Estimates from a network trained on simulations for materials that may not exist

Calculations on AgAl31O48 [R3] with ML-r²SCAN yield a hole mass of 9.4 m_e.

With ML-r²SCAN, we obtain for Ra2GdOsO6 [Fm-3m] a hole mass of 2.16 m_e.

Calculations on C17H23Cl2N3O2Zn [P1] with ML-r²SCAN+rVV10 yield a hole mass of 9.9 m_e.

Calculations on Ba3B6O11(ORb)2 [Pc] with ML-r²SCAN yield a hole mass of 17.5 m_e.

With ML-r²SCAN+rVV10, we obtain for C10H8MnO6 [C2/c] a hole mass of 21.2 m_e.

Calculations on C5H5Na2Cl2AsS [P21/c] with ML-r²SCAN+rVV10 yield a hole mass of 5.1 m_e.

With ML-r²SCAN, without spin-orbit coupling, averaged at 300 K, over all directions, we obtain for KVO3 [Amm2] a mean hole mass of 3.08 mₑ.

With ML-r²SCAN, we obtain for Cs2LiInTe3O12 [P21] a hole mass of 9.3 m_e.